# Approximate values from a learned model for known or invented materials

C<sub>4</sub>H<sub>7</sub>O<sub>2</sub>N (P2<sub>1</sub>, #4)
functional: ML-r²SCAN
ion-clamped dielectric constant (r²SCAN): 2.45

(Sn,Eu)O<sub>x</sub>-inserted amorphous SiO<sub>2</sub>/HfO<sub>2</sub> (inserted cations: 75% Sn, 25% Eu)
functional: ML-r²SCAN
remark: a learned potential made the glass; this method failed a lab check; the HfO2 is largely crystalline
threshold voltage shift: -0.118 V

Cd2TiTe4 (I-4), neutral Te vacancy, Te-rich
functional: ML-r²SCAN
formation enthalpy: 2.40 eV

Cu<sub>8</sub>Bi<sub>3</sub>ClO<sub>13</sub> (Pmn2<sub>1</sub>, #31)
functional: ML-HSE06
estimated bandgap energy: 1.69 eV

FrInSb4 (C2)
functional: ML-r2SCAN+rVV10
estimated bandgap energy: 1.03 eV

ZnS (001)/HfC interface
functional: ML-r²SCAN
interface energy E<sub>int</sub>: 0.12 J m⁻²

Zn<sub>x</sub>Cd<sub>1−x</sub>Te (x = 0.9375)/Al<sub>0.9375</sub>Ga<sub>0.0625</sub>As<sub>0.1875</sub>Sb<sub>0.8125</sub> heterojunction on a (110) InP substrate
functional: ML-HSE06 with spin–orbit coupling
remark: this method failed a lab check
CBM of Al<sub>0.9375</sub>Ga<sub>0.0625</sub>As<sub>0.1875</sub>Sb<sub>0.8125</sub> relative to Zn<sub>0.9375</sub>Cd<sub>0.0625</sub>Te: -0.43 eV

a-TiSrSiO<sub>x</sub> (Ti:Sr:Si = 63:22:15)
functional: ML-HSE06
remark: a learned potential made the glass
estimated band gap (tail states included): 4.28 eV